Machine-learning estimates, not calculations

- cubic YSe (100)/orthorhombic Sr2Nb2O7 (010): estimated r²SCAN+rVV10 (remark: this method failed a lab check: work of separation) work of separation W_sep 1.29 J m-2
- TaN (10-11) [P-6m2]/half-Heusler YPtSb (110): estimated r²SCAN+rVV10 (remark: this method failed a lab check: work of separation) work of separation W_sep 3.05 J m-2
- tetragonal NbTe4 (100)/C15 ScNi2 (110): estimated r²SCAN+rVV10 work of separation W_sep 2.31 J m-2
- monoclinic Cu2SiSe3 (010)/monoclinic Cu2GeSe3 (010): estimated r²SCAN+rVV10 work of separation W_sep 1.11 J m-2
- bcc K (111)/tetragonal HfO2 (101): estimated r²SCAN+rVV10 (remark: this method failed a lab check: work of separation) work of separation W_sep 0.78 J m-2
- P213 PdGa(110) on P63/mmc Nb2GaC(10-10): estimated r²SCAN+rVV10 work of separation W_sep 2.27 J m-2
- tetragonal TiAl3 (101)/trigonal Co2AlSi2 (0001): estimated r²SCAN+rVV10 work of separation W_sep 3.51 J m-2
- P21/c Bi2O3(010) on Fm-3m HfO2(110): estimated r²SCAN+rVV10 work of separation W_sep 0.86 J m-2